Task: estimate the ML-r2SCAN+rVV10 with HSE06 band edges result for AlSb(110) with a BiNbO₄(010) overlayer.
Answer: hole barrier from BiNbO₄ into AlSb -2.63 eV

Task: estimate the ML-r2SCAN+rVV10 with HSE06 band edges result for SnO₂(100) with a TiPtSn(110) overlayer.
Answer: hole barrier from TiPtSn into SnO₂ 2.95 eV

Task: estimate the ML-r2SCAN+rVV10 with HSE06 band edges result for Pmc21 ScAlN2(010) [wurtzite (10-10)] on P63mc BeO(11-20).
Answer: hole barrier from ScAlN₂ into BeO 2.79 eV

Q: What does ML-r2SCAN+rVV10 with HSE06 band edges give for Gd₂O₃(110) with a ZnV₂O₆(201) overlayer, lattice match 2 (remark: 4f levels left out)?
A: The hole barrier from ZnV₂O₆ into Gd₂O₃ is -0.75 eV.

Task: estimate the ML-r2SCAN+rVV10 with HSE06 band edges result for P21/c La2SiO5(100) on P4/mmm TlAlF4(001).
Answer: hole barrier from La₂SiO₅ into TlAlF₄ 0.41 eV

Task: estimate the ML-r2SCAN+rVV10 with HSE06 band edges result for Ima2 Sr2In2O5(100) on P3121 Te(10-10).
Answer: hole barrier from Sr₂In₂O₅ into Te -1.14 eV

Q: What does ML-r2SCAN+rVV10 with HSE06 band edges give for CaHCl(001) with a SiSe₂(100) overlayer?
A: The hole barrier from SiSe₂ into CaHCl is 0.89 eV.

Q: What does ML-r2SCAN+rVV10 with HSE06 band edges give for KrF₂(112) with a WS₂(0001) overlayer?
A: The hole barrier from WS₂ into KrF₂ is 3.93 eV.

Task: estimate the ML-r2SCAN+rVV10 with HSE06 band edges result for BAs(110) with a KNdS₂(101̄4) overlayer (remark: 4f levels left out).
Answer: hole barrier from KNdS₂ into BAs -1.10 eV

Q: What does ML-r2SCAN+rVV10 with HSE06 band edges give for Ca₂GeO₄(101) with a BaAgSb(101̄0) overlayer?
A: The hole barrier from BaAgSb into Ca₂GeO₄ is 4.05 eV.

Q: What does ML-r2SCAN+rVV10 with HSE06 band edges give for InAs(100) with a LiAlGe(100) overlayer, lattice match 2?
A: The hole barrier from LiAlGe into InAs is 0.71 eV.

Task: estimate the ML-r2SCAN+rVV10 with HSE06 band edges result for KBr(100) with an AlPO₄(101̄0) overlayer.
Answer: hole barrier from AlPO₄ into KBr -3.64 eV